InP/Zn0.875Cd0.125S0.625Te0.375 grown on GaAs(001) by ML-HSE06+SOC (remark: this method failed a lab check) => valence band lineup (InP measured from Zn0.875Cd0.125S0.625Te0.375) 0.09 eV
AlP0.125Sb0.875/Si0.71875Ge0.28125 on Ge(110) by ML-HSE06+SOC (remark: this method failed a lab check) => valence band lineup (AlP0.125Sb0.875 measured from Si0.71875Ge0.28125) 0.48 eV
InAs/Cd0.5625Mg0.4375S0.9375Te0.0625 grown on InP(001) by ML-HSE06+SOC (remark: this method failed a lab check) => valence band lineup (InAs measured from Cd0.5625Mg0.4375S0.9375Te0.0625) 1.44 eV
In0.8125Ga0.1875As/GaAs on InP(110) by ML-HSE06+SOC (remark: this method failed a lab check) => valence band lineup (In0.8125Ga0.1875As measured from GaAs) 0.00 eV
In0.1875Al0.5625Ga0.25Sb/Al0.625Ga0.375Sb on InAs0.875P0.125(001) by ML-HSE06+SOC (remark: this method failed a lab check) => valence band lineup (In0.1875Al0.5625Ga0.25Sb measured from Al0.625Ga0.375Sb) 0.09 eV
Zn0.5Mg0.5S0.0625Se0.9375/MgS0.8125Te0.1875 grown on Al0.1875Ga0.8125As0.125P0.875(001) by ML-HSE06+SOC (remark: this method failed a lab check) => valence band lineup (Zn0.5Mg0.5S0.0625Se0.9375 measured from MgS0.8125Te0.1875) -0.04 eV
Al0.875Ga0.125As/In0.4375Ga0.5625P grown on In0.5625Al0.4375P(001) by ML-HSE06+SOC (remark: this method failed a lab check) => valence band lineup (Al0.875Ga0.125As measured from In0.4375Ga0.5625P) -0.05 eV
Si0.25Ge0.75/Si0.5Ge0.5 grown on Si(001) by ML-HSE06+SOC (remark: this method failed a lab check) => valence band lineup (Si0.25Ge0.75 measured from Si0.5Ge0.5) 0.27 eV
Al0.125Ga0.875As/In0.1875Al0.8125As0.375Sb0.625 grown on Ge(110) by ML-HSE06+SOC (remark: this method failed a lab check) => valence band lineup (Al0.125Ga0.875As measured from In0.1875Al0.8125As0.375Sb0.625) -0.65 eV
InAs/In0.5Al0.5As0.75Sb0.25 grown on GaSb(110) by ML-HSE06+SOC (remark: this method failed a lab check) => valence band lineup (InAs measured from In0.5Al0.5As0.75Sb0.25) -0.06 eV
In0.4375Al0.0625Ga0.5As/In0.9375Ga0.0625P grown on InP(001) by ML-HSE06+SOC (remark: this method failed a lab check) => valence band lineup (In0.4375Al0.0625Ga0.5As measured from In0.9375Ga0.0625P) 0.41 eV
GaAs0.875Sb0.125/In0.375Al0.0625Ga0.5625As0.625P0.375 grown on GaAs(110) by ML-HSE06+SOC (remark: this method failed a lab check) => valence band lineup (GaAs0.875Sb0.125 measured from In0.375Al0.0625Ga0.5625As0.625P0.375) 0.30 eV
ZnS0.5Te0.5/In0.125Al0.875P grown on GaAs(001) by ML-HSE06+SOC (remark: this method failed a lab check) => valence band lineup (ZnS0.5Te0.5 measured from In0.125Al0.875P) 0.44 eV
Cd0.5Mg0.5S0.5Se0.5/AlP on ZnS0.5Se0.5(001) by ML-HSE06+SOC (remark: this method failed a lab check) => valence band lineup (Cd0.5Mg0.5S0.5Se0.5 measured from AlP) -0.52 eV
In0.5Ga0.5As0.9375P0.0625/GaAs0.125Sb0.875 grown on InP(110) by ML-HSE06+SOC (remark: this method failed a lab check) => valence band lineup (In0.5Ga0.5As0.9375P0.0625 measured from GaAs0.125Sb0.875) -0.79 eV
Cd0.125Zn0.875O/Mg0.3125Zn0.6875O on ZnO(10−10) by ML-HSE06+SOC (remark: this method failed a lab check) => valence band lineup (Cd0.125Zn0.875O measured from Mg0.3125Zn0.6875O) 0.32 eV
Si0.71875Ge0.28125/Hg0.1875Zn0.375Mg0.4375S grown on Al0.5Ga0.5P(110) by ML-HSE06+SOC (remark: this method failed a lab check) => valence band lineup (Si0.71875Ge0.28125 measured from Hg0.1875Zn0.375Mg0.4375S) 1.70 eV
InAs/In0.375Al0.625As0.8125Sb0.1875 on InAs(001) by ML-HSE06+SOC (remark: this method failed a lab check) => valence band lineup (InAs measured from In0.375Al0.625As0.8125Sb0.1875) -0.02 eV
In0.0625Al0.9375As0.9375Sb0.0625/In0.1875Al0.625Ga0.1875P on GaAs(001) by ML-HSE06+SOC (remark: this method failed a lab check) => valence band lineup (In0.0625Al0.9375As0.9375Sb0.0625 measured from In0.1875Al0.625Ga0.1875P) 0.42 eV
AlSb/In0.6875Al0.1875Ga0.125As0.5P0.5 grown on InP(001) by ML-HSE06+SOC (remark: this method failed a lab check) => valence band lineup (AlSb measured from In0.6875Al0.1875Ga0.125As0.5P0.5) 0.74 eV
Cd0.9375Mg0.0625S/MgS0.25Se0.5625Te0.1875 on InP(110) by ML-HSE06+SOC (remark: this method failed a lab check) => valence band lineup (Cd0.9375Mg0.0625S measured from MgS0.25Se0.5625Te0.1875) -0.31 eV
In0.375Al0.625As0.375P0.625/In0.25Al0.75As on Al0.4375Ga0.5625Sb(001) by ML-HSE06+SOC (remark: this method failed a lab check) => valence band lineup (In0.375Al0.625As0.375P0.625 measured from In0.25Al0.75As) -0.07 eV
Si0.53125Ge0.375Sn0.09375/In0.25Ga0.75As0.625P0.375 on GaAs(001) by ML-HSE06+SOC (remark: this method failed a lab check) => valence band lineup (Si0.53125Ge0.375Sn0.09375 measured from In0.25Ga0.75As0.625P0.375) 0.37 eV
ZnTe/Hg0.0625Cd0.9375Se0.875Te0.125 grown on CdTe(001) by ML-HSE06+SOC (remark: this method failed a lab check) => valence band lineup (ZnTe measured from Hg0.0625Cd0.9375Se0.875Te0.125) 0.49 eV